Machine-learning estimates, not calculations

| Compound | Theory | Remark | Result |
|---|---|---|---|
| P21/c La2SiO5(010) on P42/mnm MnO2(100) | ML-r2SCAN+rVV10 | - | work of separation (WoS) 1.1 J/m^2 |
| CaO2(001) [I4/mmm] covered by Ga3PO7(11-20) [R3m] | ML-r2SCAN+rVV10 | - | work of separation (WoS) 1.5 J/m^2 |
| Li3P(0001) [P6_3/mmc] covered by WSe2(0001) [P6_3/mmc] | ML-r2SCAN+rVV10 | - | work of separation (WoS) 0.3 J/m^2 |
| AlInN2(110) [Pmc2_1] [wurtzite (10-10)] covered by NbB2(11-20) [P6/mmm] | ML-r2SCAN+rVV10 | this method failed a lab check: work of separation | work of separation (WoS) 2.8 J/m^2 |
| PtGe(101) [Pnma] covered by Ta(110) [Im-3m] | ML-r2SCAN+rVV10 | - | work of separation (WoS) 4.3 J/m^2 |
| Fm-3m Co2FeSi(110) on I41/amd TiO2(112) | ML-r2SCAN+rVV10 | this method failed a lab check: work of separation | work of separation (WoS) 1 J/m^2 |
| Pnnm CaBr2(100) on Fm-3m SrS(100) | ML-r2SCAN+rVV10 | - | work of separation (WoS) 0.5 J/m^2 |
| NaCl(100) [Fm-3m] covered by VP(10-10) [P6_3/mmc] | ML-r2SCAN+rVV10 | this method failed a lab check: work of separation | work of separation (WoS) 0.2 J/m^2 |
| Pm-3m Sc3InN(100) on R-3m Bi3Se4(0001) | ML-r2SCAN+rVV10 | - | work of separation (WoS) 2.7 J/m^2 |
| Pm-3m PdCu3(110) on F-43m SiC(110) | ML-r2SCAN+rVV10 | this method failed a lab check: work of separation | work of separation (WoS) 2.9 J/m^2 |
| P4/mmm MnIr(110) on Pm-3m KHgF3(110) | ML-r2SCAN+rVV10 | this method failed a lab check: work of separation | work of separation (WoS) 2.8 J/m^2 |
| CuPd(110)/N-terminated Ti3AlN(111) (antiperovskite structure) | ML-r2SCAN+rVV10 | this method has passed no lab check, and failed one on pairs that react | interfacial cleavage energy 3.1 J/m^2 |
| Zr(0001) [P6_3/mmc] covered by TiIr3(100) [Pm-3m] | ML-r2SCAN+rVV10 | - | work of separation (WoS) 6.3 J/m^2 |
| WO3(001) [P4/nmm] covered by TaN(10-11) [P-62m] | ML-r2SCAN+rVV10 | this method failed a lab check: work of separation | work of separation (WoS) 1.7 J/m^2 |
| AgMg(110)/LaScO3(001) (orthorhombic perovskite structure) | ML-r2SCAN+rVV10 | this method failed a lab check: a work of adhesion's change between two substrates | interfacial cleavage energy 1.3 J/m^2 |
| Ac(110) [Fm-3m] covered by Ti2Se(100) [Pnnm] | ML-r2SCAN+rVV10 | - | work of separation (WoS) 1.9 J/m^2 |